Estimates only: a machine-learned model predicted what each named method would give, and no value below is a calculation or measurement. Some random noise has been added.

The ML-r2SCAN functional places the segregation energy for an interstitial Fe atom at the plane of contact between nickel disilicide and SiGe(110) (remark: an idealized interface) at -1.8 eV.
In this work, the dopant segregation energy (best interface site relative to the semiconductor interior, negative if the interface is preferred) for substitutional Mg on the Si site at the boundary between silicon(111) and a film of YPb₂ (relaxed from COD 1523371) (remark: an idealized interface) at the ML-r2SCAN level is about -1.9 eV.
ML-r²SCAN+rVV10 puts the work of separation for the cobalt(0001)-on-N-ended δ-MoN-structured molybdenum mononitride (11-20) interface carrying Cr at a dose of 3.6e14 cm^-2 (remark: this method has passed no lab check, and failed one on pairs that react) at about 2.6 J/m².
The pair binding energy for neutral defects (isolated defects minus complex) for a pair made of the iron interstitial and a ruthenium substitutional on titanium in rutile TiO<sub>2</sub> (P4<sub>2</sub>/mnm, tetragonal), according to ML-HSE06, is 3.1 eV.
